Estimated by a model fitted to DFT

hexagonal La2O3, Cl_O-Ta_La pair; ML-predicted HSE06; equilibrium binding energy at the conduction band's bottom 1.06 eV
4H-SiC, Y substituting for Si beside Al replacing a Si atom; surrogate HSE06; complex binding energy for total charge -2 -0.44 eV
hexagonal BN, Ca on B's site next to Na on B's site; surrogate HSE06; binding energy (attraction positive) for Ca_B(-1) + Na_B(-2) → Ca_B–Na_B(-3) -0.62 eV
CaF2 [Fm-3m], complex of substitutional Si on the F sublattice and a F interstitial; ML-predicted HSE06; complex binding energy for total charge +4 4.16 eV
CuAu-type InGaAs2, Cd atom occupying an In site beside Ca in place of one Ga atom, an ordered alloy; ML-estimated HSE06; binding energy of the -1 complex -0.04 eV
crystalline InGaZnO4, with Ga and Zn ordered in rows, nearest-neighbor pair of a Li_Zn substitution and potassium substituting for zinc; ML-estimated HSE06; binding energy with the Fermi level at the valence band's top 0.66 eV
diamond cubic Si [Fd-3m], Mo on Si's site next to Se on Si's site; estimated HSE06; energy released by the reaction Mo_Si(+1) + Se_Si(+1) → Mo_Si–Se_Si(+2) 1.05 eV
zinc-blende GaAs, Be on the Ga site next to In at a Ga site; estimated HSE06; E_B (neutral) 0.02 eV
monoclinic HfO2, complex of the Li interstitial and interstitial Cu at nearest-neighbour separation; ML-HSE06; Fermi-level-dependent binding energy at the conduction band's bottom 0.32 eV
monoclinic ZrO2, C_O-Mn_i pair; surrogate HSE06; complex binding energy for total charge -3 0.04 eV
wurtzite GaN, Hf_Ga-Hf_Ga pair; ML-predicted HSE06; pair binding energy (Hf_Ga(+1) + Hf_Ga(+1) → Hf_Ga–Hf_Ga(+2)) -0.37 eV
rutile TiO2 [P42/mnm], substitutional Sb on the Ti sublattice paired with a Sb_Ti substitution; ML-predicted HSE06; binding energy in the neutral charge state -0.03 eV